Surrogate-model predictions

| compound | functional | remark | ideal work of separation (W_sep) [J/m2] |
|---|---|---|---|
| PtGe2(010) on a BaSnO3(100) substrate | ML-r2SCAN+rVV10 | this method failed a lab check: work of separation | 1.8 |
| Nb4AlC3(0001) on an AuSn4(001) substrate | ML-r2SCAN+rVV10 | - | 3 |